Output of a DFT surrogate for possibly hypothetical materials:

tetragonal MgTiPt₂Sb₂ (I4̄2d) was studied in ML-r2SCAN meta-GGA, where its vibrational free energy (298 K) equals -21 meV/atom.